Surrogate-model predictions.

At the ML-r²SCAN level, monoclinic Ti12Cd4FeN12 (titanium cadmium iron nitride) [C2, No. 5] shows a shear modulus of 104 GPa.